Machine-learning estimates for possibly hypothetical materials (not first-principles results)

a-SiO₂/a-HfO₂ (oxide layer: 75% Sr + 25% Ti) by ML-DFT (r2SCAN) (remark: a learned potential made the glass; this method failed a lab check; the HfO2 is largely crystalline) → threshold-voltage change (ΔVTH) -0.921 V
a-SiO₂/a-HfO₂ (oxide layer: 50% Ga + 50% Tm) by ML-DFT (r2SCAN) (remark: a learned potential made the glass; this method failed a lab check; the HfO2 is largely crystalline) → threshold-voltage change (ΔVTH) -0.078 V
amorphous SiO2/HfO2 with an oxide layer of 75% Dy and 25% U by ML-DFT (r2SCAN) (remark: a learned potential made the glass; this method failed a lab check; the HfO2 is largely crystalline) → threshold-voltage change (ΔVTH) -0.263 V
amorphous SiO₂–HfO₂ dielectric stack whose Lu–Sr–O interlayer contains 10.9×10¹⁴ cations per square centimetre (50% Lu and 50% Sr) by ML-DFT (r2SCAN) (remark: a learned potential made the glass; this method failed a lab check; the HfO2 is largely crystalline) → threshold-voltage change (ΔVTH) -0.751 V
a-SiO₂/a-HfO₂ (oxide layer: 50% Al + 50% P) by ML-DFT (r2SCAN) (remark: a learned potential made the glass; this method failed a lab check; the HfO2 is largely crystalline) → threshold-voltage change (ΔVTH) -0.103 V
amorphous SiO2/HfO2 with an oxide layer of 75% Cs and 25% P by ML-DFT (r2SCAN) (remark: a learned potential made the glass; this method failed a lab check; the HfO2 is largely crystalline) → threshold-voltage change (ΔVTH) -1.812 V
a-SiO₂/a-HfO₂ (oxide layer: 75% Nb + 25% W) by ML-DFT (r2SCAN) (remark: a learned potential made the glass; this method failed a lab check; the HfO2 is largely crystalline) → threshold-voltage change (ΔVTH) -0.226 V
amorphous SiO2/HfO2 with an oxide layer of 50% Ag and 50% Ce by ML-DFT (r2SCAN) (remark: a learned potential made the glass; this method failed a lab check; the HfO2 is largely crystalline) → threshold-voltage change (ΔVTH) -0.673 V
amorphous SiO2/HfO2 with an oxide layer of 75% Po and 25% Nb by ML-DFT (r2SCAN) (remark: a learned potential made the glass; this method failed a lab check; the HfO2 is largely crystalline) → threshold-voltage change (ΔVTH) -0.855 V
a-SiO₂/a-HfO₂ (oxide layer: 75% Tl + 25% Pa) by ML-DFT (r2SCAN) (remark: a learned potential made the glass; this method failed a lab check; the HfO2 is largely crystalline) → threshold-voltage change (ΔVTH) -0.907 V
a-SiO₂/a-HfO₂ (oxide layer: 50% Sc + 50% Th) by ML-DFT (r2SCAN) (remark: a learned potential made the glass; this method failed a lab check; the HfO2 is largely crystalline) → threshold-voltage change (ΔVTH) -0.261 V
amorphous SiO2/HfO2 with an oxide layer of 75% Y and 25% Ce by ML-DFT (r2SCAN) (remark: a learned potential made the glass; this method failed a lab check; the HfO2 is largely crystalline) → threshold-voltage change (ΔVTH) -0.442 V
a-SiO₂/a-HfO₂ (oxide layer: 75% C + 25% Lu) by ML-DFT (r2SCAN) (remark: a learned potential made the glass; this method failed a lab check; the HfO2 is largely crystalline) → threshold-voltage change (ΔVTH) -0.460 V
amorphous SiO2/HfO2 with an oxide layer of 75% Ga and 25% Ca by ML-DFT (r2SCAN) (remark: a learned potential made the glass; this method failed a lab check; the HfO2 is largely crystalline) → threshold-voltage change (ΔVTH) -0.215 V
a-SiO₂/a-HfO₂ (oxide layer: 75% Bi + 25% Ga) by ML-DFT (r2SCAN) (remark: a learned potential made the glass; this method failed a lab check; the HfO2 is largely crystalline) → threshold-voltage change (ΔVTH) -0.571 V
a-SiO₂/a-HfO₂ (oxide layer: 75% Ac + 25% Lu) by ML-DFT (r2SCAN) (remark: a learned potential made the glass; this method failed a lab check; the HfO2 is largely crystalline) → threshold-voltage change (ΔVTH) -0.511 V